ML-r²SCAN gives LiLa2HO3 (Immm) an estimated gap slope with log volume of 0.30 eV.
ML-r2SCAN+U gives FePdTaO₆ (P3̄1c, #163) an estimated gap slope with log volume of -1.98 eV.
ML-r²SCAN predicts that ZnF₂ (zinc fluoride) (Pbca, #61) has an estimated gap slope with log volume of -1.94 eV.
ML-r²SCAN gives NiPtO₂S (Cmcm, #63) an estimated gap slope with log volume of -0.59 eV.
ML-r²SCAN predicts that Rb2CdPb (Cmcm) has an estimated gap slope with log volume of 0.55 eV.
ML-r2SCAN+rVV10 gives C₃₀H₂₀Hg₃As₁₄Sb₁₂ (P1̄, #2) an estimated gap slope with log volume of 1.82 eV.
ML-r2SCAN+rVV10 predicts that Nb₂Ru₃Se₈S₂ (Pmc2₁, #26) has an estimated gap slope with log volume of 0.55 eV.
ML-r2SCAN+rVV10 gives La₂DyGa₃P₆Se₁₈ (Pnma, #62) (remark: 4f levels left out) an estimated gap slope with log volume of 0.19 eV.
ML-r²SCAN predicts that LuScO₃ (lutetium scandate) (P6₃/mmc, #194) has an estimated gap slope with log volume of -0.72 eV.
ML-r2SCAN+rVV10 gives Ca(PF6)2 (P-4m2) an estimated gap slope with log volume of -1.22 eV.
ML-r²SCAN predicts that BaSrOI2 (C2/m) has an estimated gap slope with log volume of 2.06 eV.
ML-r2SCAN+U gives Mn₁₁Nb₄O₂₁ (P3̄c1, #165) an estimated gap slope with log volume of 4.39 eV.
ML-r2SCAN+rVV10 gives C₂₈Ir₁₆Cu₂F₈P₂O₁₀ (P1̄, #2) an estimated gap slope with log volume of 0.04 eV.
ML-r2SCAN+U gives Ca₃NiO₄ (Cm, #8) an estimated gap slope with log volume of 0.72 eV.
ML-r²SCAN gives PtSiS (P2₁3, #198) an estimated gap slope with log volume of -2.50 eV.
ML-r²SCAN predicts that RuSiP₃O₁₁ (P2₁2₁2, #18) has an estimated gap slope with log volume of -0.33 eV.
ML-r²SCAN gives CaTiO₃ (calcium titanate) (R3̄, #148) an estimated gap slope with log volume of -1.97 eV.
ML-r²SCAN gives Ba₃AlB₉S₁₈ (P6₃/m, #176) an estimated gap slope with log volume of 1.19 eV.
ML-r²SCAN gives PdTaBO₆ (P2/c, #13) an estimated gap slope with log volume of -2.85 eV.
ML-r2SCAN+rVV10 gives Sr₃Sn₂P₄ (P2₁/c, #14) an estimated gap slope with log volume of 2.07 eV.
ML-r2SCAN+rVV10 predicts that BaCa₅Sb₄ (C2/m, #12) has an estimated gap slope with log volume of 4.43 eV.
ML-r2SCAN+rVV10 predicts that Ga₂S₃ (gallium(III) sulfide) (Cc, #9) has an estimated gap slope with log volume of -2.26 eV.
ML-r²SCAN gives Rb₃SF₇ (Cmc2₁, #36) an estimated gap slope with log volume of 0.20 eV.
ML-r2SCAN+U gives SrCo₂F₆ (R3, #146) an estimated gap slope with log volume of 1.06 eV.
ML-r²SCAN gives Cu2CaF8 (C2/m) an estimated gap slope with log volume of 1.12 eV.
ML-r2SCAN+U predicts that RhPdSbO6 (P-31c) has an estimated gap slope with log volume of -1.56 eV.
ML-r2SCAN+rVV10 gives BaSc₂Hf₄Se₁₂ (P3̄1m, #162) an estimated gap slope with log volume of 2.36 eV.
ML-r²SCAN gives Mg₄GeSi (R3̄m, #166) an estimated gap slope with log volume of 1.07 eV.
ML-r²SCAN predicts that Sb₆MoO₁₂ (R3̄, #148) has an estimated gap slope with log volume of 2.47 eV.
ML-r²SCAN predicts that GeEr₂S₄ (Pnma, #62) (remark: 4f levels left out) has an estimated gap slope with log volume of 2.69 eV.
ML-r²SCAN predicts that Sr2AlRuO6 (R-3m) has an estimated gap slope with log volume of 1.13 eV.